Neural-network predictions for real and hypothetical materials.

[ML-r2SCAN+rVV10] rhombohedral Pt-In-Bi compound PtInBi6 (No. 148): negative of the ratio of the real to the imaginary part of the permittivity at 633 nm = 0.72